A fitted model's guesses.

With ML-r²SCAN, we obtain for ordered BaIn$_{1.5}$Ga$_{2.5}$ in P$\bar{4}$m2, tetragonal an optical reflectivity R at 633 nm of 60.0 %.
Calculations on La$_{2}$PdIn$_{6}$ in Amm2, orthorhombic with ML-r²SCAN yield an optical reflectivity R at 633 nm of 60.4 %.
Calculations on YRuPd$_{2}$B in P4/mmm, tetragonal with ML-r²SCAN yield an optical reflectivity R at 633 nm of 54.3 %.
Calculations on Er$_{3}$Pt$_{4}$N$_{4}$ in Immm, orthorhombic with ML-r²SCAN yield an optical reflectivity R at 633 nm of 40.0 %.
Calculations on MgRh$_{2}$Bi$_{5}$ in Immm, orthorhombic with ML-r²SCAN yield an optical reflectivity R at 633 nm of 58.3 %.
With ML-r²SCAN, we obtain for SrPt$_{2}$Ga$_{2}$ in P4/nmm, tetragonal an optical reflectivity R at 633 nm of 66.0 %.
With ML-r²SCAN, we obtain for MoRu2Ni9 in P4/mmm an optical reflectivity R at 633 nm of 70.4 %.
Calculations on La2SnPd2W12 in I-4m2 with ML-r²SCAN yield an optical reflectivity R at 633 nm of 57.0 %.
Calculations on AcTi$_{2}$Sb$_{5}$ in Cmmm, orthorhombic with ML-r²SCAN yield an optical reflectivity R at 633 nm of 54.0 %.
With ML-r²SCAN, we obtain for Dy$_{3}$InC in Pm$\bar{3}$m, cubic an optical reflectivity R at 633 nm of 43.9 %.
Calculations on Sr2Mg12Sb4Ru3Pt10Au3 in P-4m2 with ML-r²SCAN yield an optical reflectivity R at 633 nm of 57.1 %.
Calculations on Sr$_{5}$Pt$_{2}$In in I4/mcm, tetragonal with ML-r²SCAN yield an optical reflectivity R at 633 nm of 54.4 %.
With ML-r2SCAN+rVV10, we obtain for HfTeS in P3m1, trigonal an optical reflectivity R at 633 nm of 50.1 %.
Calculations on SCaPd in P3m1, trigonal with ML-r2SCAN+rVV10 yield an optical reflectivity R at 633 nm of 32.7 %.
With ML-r²SCAN, we obtain for Y$_{2}$Lu$_{3}$S$_{6}$ in C2/m, monoclinic an optical reflectivity R at 633 nm of 49.0 %.
Calculations on Ca$_{2}$In$_{3}$B in Pmc2$_{1}$, orthorhombic with ML-r²SCAN yield an optical reflectivity R at 633 nm of 60.8 %.